{"compound": "ZrVPb", "space_group": "Pmmn", "method": "ML-r²SCAN", "elastic stiffness C11 [GPa]": 148}
{"compound": "RaSrMgWO₆", "space_group": "F4̄3m", "method": "ML-HSE06", "estimated E_g^dir (with SOC) [eV]": 4.3}